Estimated by a model fitted to DFT

tetragonal stannous oxide, migration of the cobalt interstitial, neutral
functional: estimated r2SCAN
migration barrier: 0.5 eV

zinc(II) oxide, V_Zn-mediated Fe_Zn diffusion, neutral
functional: estimated HSE06
migration barrier: 1.43 eV

4H-silicon carbide, V_Si-mediated O_Si diffusion, +2 charge state
functional: ML-HSE06
migration barrier: 6.25 eV

ZnS (F-43m), Mo migration by the interstitial mechanism, zinc-blende, charge +1
functional: estimated r2SCAN
migration barrier: 0.95 eV

fluorite-type calcium fluoride, V_F-mediated Cl_F diffusion, +1 charge state
functional: ML-estimated HSE06
migration barrier: 1.77 eV

gallium(III) arsenide, migration of the manganese interstitial, neutral
functional: estimated r2SCAN
migration barrier: 0.4 eV

Si (Fd-3m), Cu migration by the vacancy mechanism, diamond-cubic, on Si's site, paired with a vacancy of Si, charge 0
functional: ML-estimated r2SCAN
migration barrier: 1.09 eV

In2O3 (Ia-3), Sr migration by the vacancy mechanism, bixbyite, on In's site, paired with a vacancy of In, charge -4
functional: ML-estimated r2SCAN
migration barrier: 2.28 eV

rocksalt tantalum monocarbide, V_C-mediated Au_C diffusion
functional: ML-r2SCAN
migration barrier: 4.03 eV

zircon-type ZrSiO₄, migration of the germanium interstitial, +4 charge state
functional: ML-predicted r2SCAN
migration barrier: 1.23 eV

orthorhombic nickel monosilicide, V_Si-mediated F_Si diffusion
functional: estimated r2SCAN
migration barrier: 1.54 eV

germanium, V_Ge-mediated Se_Ge diffusion, -2 charge state
functional: ML-estimated r2SCAN
migration barrier: 1.36 eV

cadmium telluride, V_Cd-mediated Y_Cd diffusion, -1 charge state
functional: surrogate HSE06
migration barrier: 1.33 eV

bixbyite yttria, migration of the arsenic interstitial, +5 charge state
functional: ML-estimated HSE06
migration barrier: 2.19 eV

fluorite-type nickel disilicide, V_Si-mediated Be_Si diffusion
functional: ML-estimated r2SCAN
migration barrier: 1.59 eV

gallium(III) nitride, migration of the chromium interstitial, neutral
functional: ML-r2SCAN
migration barrier: 1.57 eV

BN (P63/mmc), Co migration by the interstitial mechanism, hexagonal, charge +1
functional: surrogate HSE06
migration barrier: 0.3 eV

rhombohedral yttrium oxyfluoride, migration of the titanium interstitial, neutral
functional: ML-predicted r2SCAN
migration barrier: 1.6 eV

hexagonal lanthana, migration of the palladium interstitial, +2 charge state
functional: surrogate HSE06
migration barrier: 1.49 eV

orthorhombic yttrium trifluoride, migration of the nickel interstitial, +1 charge state
functional: ML-estimated HSE06
migration barrier: 1.22 eV

InP (F-43m), Cl migration by the vacancy mechanism, zinc-blende, on P's site, paired with a vacancy of P, charge +3
functional: estimated r2SCAN
migration barrier: 2.16 eV

magnesia, migration of the copper interstitial, neutral
functional: ML-predicted HSE06
migration barrier: 0.27 eV

TiC (Fm-3m), In migration by the vacancy mechanism, rock-salt, on C's site, paired with a vacancy of C
functional: surrogate r2SCAN
migration barrier: 5.35 eV

β-gallium(III) oxide, migration of the cobalt interstitial, neutral
functional: ML-estimated r2SCAN
migration barrier: 0.11 eV

zinc telluride, V_Te-mediated F_Te diffusion, +2 charge state
functional: surrogate HSE06
migration barrier: 1.81 eV

diamond-cubic C (Fd3̄m, no. 227), vacancy-assisted diffusion of substitutional Mn on C sites, neutral charge state
functional: estimated r2SCAN
migration barrier: 7.6 eV

InGaZnO4 (P2/m), Co migration by the interstitial mechanism, ordered crystalline, charge 0
functional: estimated r2SCAN
migration barrier: 0.36 eV

gallium(III) phosphide, migration of the platinum interstitial, neutral
functional: surrogate r2SCAN
migration barrier: 0.7 eV

bulk 2H-molybdenum disulphide, migration of the beryllium interstitial, neutral
functional: surrogate r2SCAN
migration barrier: 1.03 eV

wurtzite beryllia, V_O-mediated C_O diffusion, -2 charge state
functional: surrogate r2SCAN
migration barrier: 5.23 eV

corundum aluminum oxide, migration of the antimony interstitial, +3 charge state
functional: ML-r2SCAN
migration barrier: 3.18 eV

HfSiO4 (I41/amd), Ti migration by the interstitial mechanism, zircon-type, charge +1
functional: ML-r2SCAN
migration barrier: 0.7 eV